{"compound": "CaMnN2", "space_group": "I-42d", "system": "(110) surface", "method": "ML-r2SCAN meta-GGA", "surface formation energy [J/m²]": 1.01}
{"compound": "rhombohedral B2 O6 Sr1 Th1", "space_group": "R-3c, no. 167", "method": "ML-r2SCAN meta-GGA", "ion-clamped dielectric constant": 3.13}
{"compound": "Fm-3m Al(110)/Aea2 Si2CN4(100) interface", "method": "ML-r2SCAN+rVV10 with HSE06 band edges", "remark": "this method failed a lab check", "barrier height Φ_Bn [eV]": 2.77}
{"compound": "tetragonal P4 Ru1", "space_group": "P41212, no. 92", "method": "ML-r2SCAN meta-GGA", "estimated band gap [eV]": 1.12}
{"compound": "orthorhombic Ag1 La1 O7 Ta2", "space_group": "Iba2, no. 45", "method": "ML-r2SCAN meta-GGA", "ΔE_f [eV per atom]": -2.94}
{"compound": "Im-3m Nb(100) on top of P21212 Pd7Se4(010)", "method": "ML-r2SCAN+rVV10", "remark": "this method failed a lab check", "work of separation (WoS) [J/m²]": 4.22}
{"compound": "Sb3Mg3PdAg2", "space_group": "P-62m", "method": "ML-r2SCAN meta-GGA", "bulk modulus B_0 [GPa]": 70}
{"compound": "rhombohedral Au1 Cl1 In2 S3", "space_group": "R-3m, no. 166", "method": "ML-r2SCAN and r2SCAN+rVV10", "ε(0)": 14.0}